Estimated by a model fitted to DFT

When As at an O site paired with B on the Hf site in baddeleyite-type HfO2 is calculated with ML-estimated HSE06 (remark: shallow levels aren't counted), the thermodynamic charge transition level (+4/+2) from the valence band is 2.04 eV.
When Co_Si bound to a nearest-neighbour Si vacancy in charge state 0 in SiC in F-43m (3C) is calculated with ML-predicted r2SCAN, the migration barrier is 4.35 eV.
When substitutional Ag on the Zr site and a single Mg atom replacing Zr side by side in HfZrO4 in Pc (an ordered alloy) is calculated with ML-predicted HSE06 (remark: shallow levels aren't counted), the transition level above valence band (-1/-2) is 1.46 eV.
When the Hf_Al-Re_Al pair in wurtzite AlN is calculated with ML-HSE06 (remark: shallow levels aren't counted), the (+3/+2) level measured from the valence band maximum is 1.53 eV.
When substitutional tantalum on the gallium sublattice paired with titanium substituting for gallium in wurtzite GaN is calculated with surrogate HSE06, the fixed-charge binding energy for Ta_Ga(+1) + Ti_Ga(+1) → Ta_Ga–Ti_Ga(+2) is -0.11 eV.
When Ni-site S with an adjacent Ni vacancy in fcc Ni is calculated with ML-r2SCAN, the migration barrier is 1.14 eV.
When the C_O-Cl_O pair in hexagonal La2O3 is calculated with ML-predicted HSE06 (remark: shallow levels aren't counted), the transition level below conduction band (-2/-3) is 0.04 eV.
We ran estimated HSE06 on substitutional Ba on the Ga sublattice paired with interstitial H in zinc-blende GaAs in F-43m and found that its defect-pair binding energy for Ba_Ga(0) + H_i(+1) → Ba_Ga–H_i(+1) is 0.66 eV.
When the B_Ga-Li_Ga pair in β-Ga2O3 in C2/m is calculated with estimated HSE06, the energy gain upon B_Ga(0) + Li_Ga(0) → B_Ga–Li_Ga(0) is 0.6 eV.
When the +1 state of Na atom at an interstitial site in tetragonal ZrO2 is calculated with ML-estimated r2SCAN, the migration energy is 1.92 eV.
We ran ML-predicted HSE06 on a single Si interstitial immediately neighbouring an extra Mn atom between lattice sites in silicon and found that its energy released by the reaction Mn_i(0) + Si_i(-1) → Mn_i–Si_i(-1) is 2.33 eV.
We ran ML-predicted HSE06 on O on Al's site next to a vacancy of O in alpha-Al2O3 in R-3c (remark: shallow levels aren't counted) and found that its +2/+1 level below the conduction band minimum is 5.55 eV.
When a single Zn atom replacing Ge immediately neighbouring the Sr_Ge substitutional defect in α-quartz GeO2 is calculated with ML-predicted HSE06, the binding energy of the neutral pair is 2.49 eV.
When the 1NN complex of O on the P sublattice with Mg substituting for Ga in zinc-blende GaP is calculated with ML-predicted HSE06, the Fermi-level-dependent binding energy at mid-gap is 1.37 eV.
When a P atom occupying an O site next to Sn in place of one Si atom in alpha-quartz SiO2 in P3221 is calculated with ML-predicted HSE06, the E_B (neutral) is 1.01 eV.
We ran ML-predicted HSE06 on one Ta atom in place of a host Hf atom next to an extra O atom between lattice sites in hafnon, HfSiO4 and found that its binding energy (attraction positive) for Ta_Hf(+1) + O_i(0) → Ta_Hf–O_i(+1) is -0.04 eV.
When interstitial Cl next to interstitial H in diamond is calculated with estimated HSE06 (remark: shallow levels aren't counted), the energy of the 0/-1 transition below the conduction band bottom is 0.26 eV.